Surrogate-model predictions

[ML-predicted r²SCAN] 3C-SiC (space group F-43m), interstitial Ti diffusion, doubly positive: migration barrier = 2.48 eV